Output of a DFT surrogate for real and hypothetical materials

ZnNaTe₂O₇ (Ama2) (for T = 300 K) was studied in ML-r2SCAN, where its upper cut-off frequency enclosing 90% of the integrated spectral thermal conductivity κ(ω) equals 216 cm^-1.